Predictions of a model fitted to DFT for real and hypothetical materials (not calculations)

Within ML-r2SCAN+rVV10, amorphous Te–La–Hf–O (25 at.% Te, 5.1 at.% La, 4.1 at.% Hf and 65.8 at.% O) (remark: a learned potential made the glass) is found to have a formation energy of -1.79 eV/atom.
Within ML-r2SCAN+rVV10, amorphous MgN (atomic ratio Mg:N = 73:27, mass density 2.250 g cm⁻³) (remark: a learned potential made the glass) is found to have a formation energy of -0.42 eV/atom.
Within ML-r2SCAN+rVV10, amorphous Ca–Te–O (35.1 at.% Ca, 9.9 at.% Te and 55 at.% O) (remark: a learned potential made the glass) is found to have a formation energy of -2.65 eV/atom.
amorphous AlNH (atomic ratio Al:N:H = 59:19:22, mass density 2.412 g cm⁻³) was studied in ML-r2SCAN+rVV10 (remark: a learned potential made the glass), where its formation energy equals -0.40 eV/atom.
amorphous Si–Y–O–N (37.2 at.% Si, 2.4 at.% Y, 25.4 at.% O and 35 at.% N) was studied in ML-r2SCAN+rVV10 (remark: a learned potential made the glass), where its formation energy equals -1.82 eV/atom.
Within ML-r2SCAN+rVV10, amorphous H40N50Si10 at 1.864 g/cm³ (remark: a learned potential made the glass) is found to have a formation energy of -0.53 eV/atom.
amorphous P35Ti65 was studied in ML-DFT-r2SCAN (remark: a learned potential made the glass), where its formation energy equals -0.88 eV/atom.
amorphous GaSiAs (atomic ratio Ga:Si:As = 16:73:11) was studied in ML-r2SCAN+rVV10 (remark: a learned potential made the glass), where its formation energy equals 0.11 eV/atom.
amorphous Al70Ta22Ti8 oxide was studied in ML-r2SCAN+rVV10 (remark: a learned potential made the glass), where its formation energy equals -3.18 eV/atom.
amorphous ZrAlSiH (atomic ratio Zr:Al:Si:H = 27:6:43:24, mass density 2.695 g cm⁻³) was studied in ML-r2SCAN+rVV10 (remark: a learned potential made the glass), where its formation energy equals -0.12 eV/atom.
Within ML-r2SCAN+rVV10, amorphous Ge44Sb41Se15 (remark: a learned potential made the glass) is found to have a formation energy of 0.09 eV/atom.
amorphous AsSbPTe (atomic ratio As:Sb:P:Te = 4:56:11:29) was studied in ML-r2SCAN+rVV10 (remark: a learned potential made the glass), where its formation energy equals 0.08 eV/atom.